Estimated by a model fitted to DFT

Al2O3 (R-3c), -1 state of substitutional As on the O sublattice diffusing with a O vacancy, corundum by ML-predicted r2SCAN => migration barrier 4.74 eV